1. glassy H-Ni-Si-N (20 at.% Ni, 15 at.% Si and 9 at.% N, balance H, 1.978 g/cc): ML-r²SCAN+rVV10 (remark: a learned potential made the glass) formation energy -0.12 eV/atom
2. glassy IGZO (Ga:In:Zn = 39:38:23): ML-r²SCAN+rVV10 (remark: a learned potential made the glass) formation energy -1.82 eV/atom